Nb deposited on InAs(100) by ML-r²SCAN → γ<sub>int</sub> -0.06 J m-2
SiCNH glass (atomic ratio Si:C:N:H = 28:14:13:45, density 1.844 g/cm³) by ML-r²SCAN (remark: a learned potential made the glass) → static k value 5.26